Output of a DFT surrogate for possibly hypothetical materials:

| Crystal | Symmetry | Theory | Electron band mass [m_e] |
|---|---|---|---|
| SrLa₂WO₇ | #14 | ML-DFT (r2SCAN) | 4 |
| CuCr₂O₇ | #15 | ML-r2SCAN+U | 7 |
| LiMg₂ScS₄ | #146 | ML-DFT (r2SCAN) | 1.3 |
| Ge₇H₇IN₂O | #2 | ML-r2SCAN+rVV10 | 0.9 |
| Rb₃AlAs₂O₆ | #164 | ML-DFT (r2SCAN) | 1.1 |
| fluckite (CaMn(HAsO₄)₂·2H₂O) | - | ML-r2SCAN+U+rVV10 | 0.5 |
| Sr2AgP | Pccn | ML-r2SCAN+rVV10 | 0.4 |
| Fr₂OsO₂F₄ | #12 | ML-DFT (r2SCAN) | 10 |
| RbTlTeF₆ | #149 | ML-DFT (r2SCAN) | 1.4 |
| Rb₂EuP₄O₁₂ | #118 | ML-DFT (r2SCAN) | 0.5 |
| K2Li2NbBiO7 | R-3 | ML-DFT (r2SCAN) | 0.9 |
| Dy₂(SO₃)₂(SO₄)·2H₂O | #15 | ML-DFT (r2SCAN) | 4 |
| Cs₂ZnPb | #63 | ML-DFT (r2SCAN) | 0.6 |
| K₂CaZn₂S₄ | #12 | ML-r2SCAN+rVV10 | 0.4 |
| YAlB₂O₆ | #15 | ML-DFT (r2SCAN) | 1.9 |
| K₃SrNbV₄O₁₄ | #122 | ML-DFT (r2SCAN) | 4 |
| SmAsO₄ | #63 | ML-r2SCAN+rVV10 | 0.5 |
| Na₄P₂Se₆ | #14 | ML-r2SCAN+rVV10 | 0.9 |
| Na₃Ba₂EuBiSb₂ | #38 | ML-r2SCAN+rVV10 | 0.3 |
| Dy2FeAsO7 | Imma | ML-r2SCAN+U | 3 |
| AgMg₃Hf₃F₂₀ | #74 | ML-DFT (r2SCAN) | 9 |
| Li₃Zn₂Hg₂Ga₃S₁₀ | #9 | ML-r2SCAN, without spin-orbit coupling, over all directions | 0.27 |
| CoZr₁₆Br₃₁ | #160 | ML-r2SCAN+rVV10 | 6 |
| LaNbO4 | P2/c | ML-DFT (r2SCAN) | 2.1 |